Estimates, from a fitted model

# ML-estimated band gap [electron volts]; ML-estimated bulk modulus K [GPa]; ML-estimated melting point T_m [K]; ML-estimated thermal conductivity κ [W/(m K)]; ML-estimated characteristic Debye temperature [K]
rubidium cesium phosphide Rb3.75Cs0.25P3 = 1.1 18 882 0.74 170
Cd0.2Ga0.76Sb0.8Te0.24 = 0.75 54 968 4.52 230
Zn1.764H2.529F0.03I0.97 = 4.4 16 479 2.04 180
AsFeO3 = 2.2 71 1183 3.83 380
TeCoF2 = 2.3 55 968 22.4 260
Sm2NiO4 = 3.4 150 2177 2.97 390
NaBaIO5 = 3.4 60 1299 1.57 320
copper hafnium oxide CuHfO2 = 3.1 160 2055 4.20 350